Compound	Symmetry	Functional	Interband imaginary permittivity ε″ at 1.5 eV
Hf2ZrPt9	P4/mmm	ML-DFT (r2SCAN)	23
Mg5Hf9	R-3m	ML-DFT (r2SCAN)	34
Sr8In2Sn	C2/m	ML-DFT (r2SCAN)	19
Ca8Co2Ir3Pt2	P4/mmm	ML-DFT (r2SCAN)	23
SrCa6Zn2	C2/m	ML-DFT (r2SCAN)	10
Sc2AlRu5B2	P4/mbm	ML-DFT (r2SCAN)	18
CaCuGa6	P4/mmm	ML-DFT (r2SCAN)	25
Sr12Ca2H27Rh	P4/mmm	ML-DFT (r2SCAN)	1.1
SrCo4Se8	F-43m	ML-DFT (r2SCAN)	11
Y2SmRh3	P4/mmm	ML-DFT (r2SCAN)	15
Ca2AuSi3	P3m1	ML-DFT (r2SCAN)	9
Pd5Hf2Ge	Pbam	ML-DFT (r2SCAN)	23
Ni20Pt4Ge22BAs	P1	ML-DFT (r2SCAN)	27
YMg9Ga3	C2/m	ML-DFT (r2SCAN)	40
YRh4In	F-43m	ML-DFT (r2SCAN)	43
Ba2PtAgPd2	Pmc21	ML-DFT (r2SCAN)	17
SrIr4Ti2	C2/c	ML-DFT (r2SCAN)	28
Ti5MoPt2	I4/mmm	ML-DFT (r2SCAN)	38
La2Ir3PtIn2	P63/mmc	ML-DFT (r2SCAN)	26
Pd2Zn3	P4/m	ML-DFT (r2SCAN)	14
O3Ti2Pt3	P21212	ML-DFT (r2SCAN)	14
HfTa2Zn	P4/mmm	ML-DFT (r2SCAN)	30
Hf3PdN	Cmcm	ML-DFT (r2SCAN)	25
SrTiGa3Sn13	C2/m	ML-DFT (r2SCAN)	51
Y2Pd2Pb	P4/mbm	ML-DFT (r2SCAN)	19
Ca2YMg9	Cm	ML-DFT (r2SCAN)	18
Zr2TaZn5	I4/mmm	ML-DFT (r2SCAN)	24
Y3Ag4Sn4	Immm	ML-DFT (r2SCAN)	19
V6Ga5SbPd8	R-3m	ML-DFT (r2SCAN)	26
Mg2Pd3Sn	C2/m	ML-DFT (r2SCAN)	9
Sr3PtIn3As2	P-62m	ML-DFT (r2SCAN)	22
LaAlSi3NiOs	R-3m	ML-DFT (r2SCAN)	20